Estimates, from a fitted model

Columns: ML-estimated incompressibility [GPa]; ML-estimated Debye temperature θ_D [kelvin]; ML-estimated formation enthalpy [eV/atom]
Na₂FeSe₂ 28.6 210 -0.95
Ca0.96Y0.04F2.01 84 500 -4.26
NiBi₀.₁₅As₀.₈₅ 119 300 -0.32
In₂.₄Fe₁.₆O₃ 109 320 -1.34
F10NbP 9.7 220 -2.93
La0.2Ca0.8B6 165 870 -0.44
MnGeP₂ 70 370 -0.26
Ga₃Sn₅F₁₉ 23.6 240 -2.57